Surrogate-model predictions

We ran estimated r2SCAN+rVV10 on Pt(111) on CaO(110) (rock salt structure) (remark: this method failed a lab check: a work of adhesion's change between two substrates) and found that its work of separation is 1.85 J/m².
We ran estimated r2SCAN+rVV10 on a film of rhombohedral InF3(10-14) on antifluorite K2S(110) and found that its work of separation is 1.6 J/m².
When a film of hexagonal AuSn(10-11) on tetragonal Ti5Si4(001) is calculated with estimated r2SCAN+rVV10, the work of separation is 2.76 J/m².
When a film of oP10-CrB4(101) on cubic ThN(100) is calculated with estimated r2SCAN+rVV10, the work of separation is 2.45 J/m².
We ran estimated r2SCAN+rVV10 on a film of trigonal Ti2O(01-11) on cubic LuS(100) and found that its work of separation is 1.48 J/m².
When a film of cubic Fe(110) on tetragonal SrMoO4(001) is calculated with estimated r2SCAN+rVV10 (remark: this method failed a lab check: work of separation), the work of separation is 1.3 J/m².
When a film of bcc V(100) on orthorhombic V3B4(112) is calculated with estimated r2SCAN+rVV10, the work of separation is 4.71 J/m².
We ran estimated r2SCAN+rVV10 on a film of hexagonal LaZn5(10-10) on rhombohedral B13C2(01-12) and found that its work of separation is 3.63 J/m².
When a film of MoSi2-type TaNi2(001) on orthorhombic Ag3Sn(001) is calculated with estimated r2SCAN+rVV10, the work of separation is 3.06 J/m².
We ran estimated r2SCAN+rVV10 on a film of fcc Pb(111) on cubic LaSn3(111) and found that its work of separation is 1.05 J/m².
When a film of cubic LaAlO3(110) on monoclinic ZrSe3(001) is calculated with estimated r2SCAN+rVV10, the work of separation is 0.47 J/m².
We ran estimated r2SCAN+rVV10 on Ru(0001) on top of Sr-terminated SrMoO3(001) (remark: this method has passed no lab check, and failed one on pairs that react) and found that its work of separation is 1.41 J/m².
We ran estimated r2SCAN+rVV10 on a film of hexagonal Ru(10-10) on hexagonal LiPd(10-11) and found that its work of separation is 3.26 J/m².
When Al(111) on top of HfSiO4(101) is calculated with estimated r2SCAN+rVV10 (remark: this method failed a lab check: a work of adhesion's change between two substrates), the work of separation is 1.24 J/m².
When a film of monoclinic ZrTe3(001) on cubic SrPd2(100) is calculated with estimated r2SCAN+rVV10, the work of separation is 1.52 J/m².
We ran estimated r2SCAN+rVV10 on C2/c Pd5B2(100) on Im-3m Ta(100) and found that its work of separation is 4.73 J/m².